* tetragonal La-Cu compound La4Cu (I4/m): ML-r²SCAN absolute value of the spin polarization at EF 1 %
* trigonal CoEr2Mo6Ti2Zr2 (P-3m1): ML-r²SCAN elastic constant C44 34 GPa